Machine-learning estimates, not calculations

Bi2Al4O9(010) (Pbam) grown on SrN2O6(110) (Pa-3) by ML-r2SCAN+rVV10 → work of separation 0.3 J/m²
TbZn(110) (Pm-3m) grown on BiGaO3(001) (Pcca) by ML-r2SCAN+rVV10 (remark: this method failed a lab check: work of separation) → work of separation 2.3 J/m²
zirconium monosilicide (001) (Cmcm) grown on ditellurium pentoxide (001) (P21) by ML-r2SCAN+rVV10 (remark: this method failed a lab check: work of separation) → work of separation 2.2 J/m²
silver hexafluorotantalate (001) (P42/mcm) grown on Na2HgO2(110) (I4/mmm) by ML-r2SCAN+rVV10 → work of separation 0.6 J/m²
TaRu(111) (P4/mmm) grown on zirconium disilicide (010) (Cmcm) by ML-r2SCAN+rVV10 → work of separation 4.9 J/m²
LuNiSb(110) (F-43m) grown on copper gallium diselenide (110) (I-42d) by ML-r2SCAN+rVV10 → work of separation 1.4 J/m²
MnPd(001) (P4/mmm) grown on calcium selenide (100) (Fm-3m) by ML-r2SCAN+rVV10 (remark: this method failed a lab check: work of separation) → work of separation 1.2 J/m²
CuAl(11-2) (C2/m) grown on germanium telluride (100) (Fm-3m) by ML-r2SCAN+rVV10 (remark: this method failed a lab check: work of separation) → work of separation 1.2 J/m²
film of sodium(110) on Al-ended Nb2AlC(0001) by ML-r2SCAN+rVV10 (remark: this method has passed no lab check, and failed one on pairs that react) → work of separation 1.2 J/m²
Cmcm Pd3Te2(021) on P-3m1 CaZn2P2(0001) by ML-r2SCAN+rVV10 (remark: this method failed a lab check: work of separation) → work of separation 1.2 J/m²
FeAl3Si2(110) (Pbcn) grown on cobalt(10-10) (P63/mmc) by ML-r2SCAN+rVV10 → work of separation 3.7 J/m²
titanium disilicide (111) (Fddd) grown on tungsten(110) (Im-3m) by ML-r2SCAN+rVV10 → work of separation 4.1 J/m²